Surrogate-model predictions for known or invented materials (not simulated directly):

ML-r²SCAN+rVV10 with HSE06 band edges run on R-3c indium fluoride (01-12)/Fm-3m yttrium nitride (100) finished: valence band step from the substrate to the film = -5.65 eV
ML-r²SCAN+rVV10 with HSE06 band edges run on F-43m gallium antimonide (110)/R-3m RbSmSe2(0001) (remark: 4f levels left out) finished: valence band step from the substrate to the film = -0.43 eV
ML-r²SCAN+rVV10 with HSE06 band edges run on I-42d silica(100)/P3_221 silica(10-11), lattice match 2 finished: valence band step from the substrate to the film = -0.24 eV
ML-r²SCAN+rVV10 with HSE06 band edges run on Fm-3m germanium telluride (110)/F-43m aluminum phosphide (110) finished: valence band step from the substrate to the film = 1.49 eV
ML-r²SCAN+rVV10 with HSE06 band edges run on R-3m AgInO2(01-12) on P4/nmm SrTiN2(001) finished: valence band step from the substrate to the film = -1.20 eV
ML-r²SCAN+rVV10 with HSE06 band edges run on Fm-3m lead sulfide (100)/Fm-3m sodium fluoride (100) finished: valence band step from the substrate to the film = 4.58 eV
ML-r²SCAN+rVV10 with HSE06 band edges run on F-43m ScNiSb(110)/F-43m gallium phosphide (110) finished: valence band step from the substrate to the film = 0.94 eV
ML-r²SCAN+rVV10 with HSE06 band edges run on Fm-3m K2Te(111) on P213 RuSi(110) finished: valence band step from the substrate to the film = -1.37 eV
ML-r²SCAN+rVV10 with HSE06 band edges run on Cmcm CaSO4(001) on P63mc ZnO(0001)B, fit 3 finished: valence band step from the substrate to the film = -1.58 eV
ML-r²SCAN+rVV10 with HSE06 band edges run on F-43m silicon carbide (110)/R-3m RbLaSe2(10-14) finished: valence band step from the substrate to the film = 0.09 eV
ML-r²SCAN+rVV10 with HSE06 band edges run on Fm-3m strontium telluride (100)/I-42d copper aluminum diselenide (101) finished: valence band step from the substrate to the film = 0.21 eV
ML-r²SCAN+rVV10 with HSE06 band edges run on P4/nmm BiOCl(001) on Cmc21 Sr2Nb2O7(010) finished: valence band step from the substrate to the film = -0.69 eV